Estimates, from a fitted model

Columns: ML-estimated volume per atom V₀ [Å³]; ML-estimated Debye characteristic temperature [K]
RbMg4BiP2O11: 12.8, 457
Al9 Ba3 Co1 Sb5: 26, 258
CsC4O3N2H4Cl: 13.6, 215
CaAl4La6: 30, 217
As1 In1 O4: 12.8, 395
Cl2 Cu2 H1 O3 P1: 15.1, 247
Ni3Li2I3HO12: 12.5, 329
Ag3 Mg5 Pd6: 16.1, 265
Er2 Ga3 O9 Rb3 (Pna21): 16.1, 343
Al2 Mg2 Pr1: 23, 377
I8 Pb1 Sm2: 42, 111
In0.24Cu0.54Sn0.16Au0.06: 16.5, 243
Dy2In6Si4Co: 21, 273
P1 Rh3: 13.3, 336
B1 H5 N1 O9 P2 Sc1: 10.2, 477
LiCr0.36Mn1.64O4: 10.1, 509
TlV3Se2O11.8Te0.2: 14.0, 305
Li3 Na3 Nb8 O35 P5: 12.3, 473
La3 P5 Se2 Ta2: 23, 284
Hg2H8SeC8O4: 11.7, 216
Eu1 Ge2: 23, 237
Bi2 Cl9 Rb3: 32, 157
Cs1 F4 H4 O2 V1: 12.8, 273
BaSb1.7Pb0.3: 36, 176
Cl1 K1 O4 Te1 Zn1: 17.8, 279
NdP2Fe2: 15.4, 407
NaLaSiO4: 13.2, 468
ordered Ba0.5Sr0.5AuSeF: 21, 193